Estimated by a model fitted to DFT

- zinc-blende ZnSe in F-43m, Mo_Zn-Si_Zn complex: ML-predicted HSE06 binding energy (positive if they attract) (Mo_Zn(0) + Si_Zn(0) → Mo_Zn–Si_Zn(0)) 0.52 eV
- 4H-SiC, nearest-neighbor pair of O on the C site and Ag in place of one Si atom: ML-HSE06 (remark: shallow levels aren't counted) 0/-1 level relative to the VBM 1.59 eV
- HfZrO4 in Pc, Mn in place of one Zr atom next to a Na atom occupying a Zr site, an ordered alloy: estimated HSE06 (remark: shallow levels aren't counted) location of ε(-4/-5) above the valence band edge 3.37 eV
- crystalline InGaZnO4, with Ga and Zn ordered in rows, oxygen on the indium site paired with silicon substituting for gallium: surrogate HSE06 (remark: shallow levels aren't counted) position of the +2/+1 level above the VBM 1.68 eV
- diamond-cubic Ge in Fd-3m, nearest-neighbour configuration of the H_i defect and a single N interstitial: ML-predicted HSE06 binding energy for all-neutral constituents 2.36 eV
- monoclinic Ga2O3, nearest-neighbor pair of Sr at a Ga site and Si substituting for Ga: ML-predicted HSE06 pair binding energy for a Fermi level at mid-gap 0.56 eV
- hafnon, HfSiO4, nearest-neighbor pair of an O vacancy and a vacancy on the O site: ML-estimated HSE06 (remark: shallow levels aren't counted) thermodynamic 0/-1 level above the valence band 6.01 eV
- monoclinic ZrO2, complex of Ta on the Zr sublattice and substitutional Ta on the Zr site at nearest-neighbour separation: estimated HSE06 binding energy (positive if they attract) (Ta_Zr(0) + Ta_Zr(0) + e⁻ → Ta_Zr–Ta_Zr(-1)) 0.18 eV
- α-quartz SiO2 in P3221, Cu_i-Cu_i complex: ML-HSE06 (remark: shallow levels aren't counted) +3/+2 level, VBM-referenced 0.9 eV
- zinc-blende InP, complex of arsenic replacing a phosphorus atom and a P_In substitution: surrogate HSE06 binding energy when E_F lies at mid-gap 0.18 eV
- cubic BAs in F-43m, complex of a La_B substitution and an extra, interstitial H atom: ML-predicted HSE06 binding energy of the pair in charge state -1 0.38 eV
- HfO2 in P21/c, substitutional Fe on the Hf sublattice diffusing with a Hf vacancy carrying total charge 0, monoclinic: estimated r2SCAN rate-limiting migration barrier 3.07 eV
- BN in P63/mmc, Co_int^0, hexagonal: surrogate r2SCAN long-range migration barrier 0.17 eV
- cubic ZnS, Ag_Zn-As_Zn pair: ML-HSE06 association energy for Ag_Zn(-1) + As_Zn(+1) → Ag_Zn–As_Zn(0) 0.6 eV
- wurtzite GaN in P63mc, Cd_Ga-Ni_Ga pair: ML-estimated HSE06 energy released by the reaction Cd_Ga(0) + Ni_Ga(+1) → Cd_Ga–Ni_Ga(+1) 0.47 eV
- cuprite Cu2O, Ba occupying one Cu site directly beside substitutional O on the Cu site: ML-HSE06 E_B (neutral) 2.41 eV